Estimates for ideal, clean interfaces

Co2MnGa(111) (Fm-3m)/MgO(100) (Fm-3m) stack | ML-r²SCAN+rVV10 (remark: this method failed a lab check: work of separation) | interface separation energy 1.17 J/m2
AlAs(111)B (F-43m)/K2PdCl4(100) (P4/mmm) stack | ML-r²SCAN+rVV10 | interface separation energy 0.45 J/m2
P4/mmm NbRu(101) on P63/mmc BaAgP(10-10) | ML-r²SCAN+rVV10 (remark: this method failed a lab check: work of separation) | interface separation energy 1.84 J/m2
Fm-3m Cu(110) on I41md TaAs(103) | ML-r²SCAN+rVV10 | interface separation energy 2.36 J/m2